- Bi₂Se₃(0001) [R-3m]/AlF₃(01-12) [R-3c] heterojunction: ML-r2SCAN+rVV10 with HSE06 band edges valence-band offset (Bi₂Se₃ minus AlF₃) 6.8 eV
- RbBr(100) [Fm-3m]/BaMoO₄(112) [I4₁/a] heterojunction: ML-r2SCAN+rVV10 with HSE06 band edges valence-band offset (RbBr minus BaMoO₄) 1.0 eV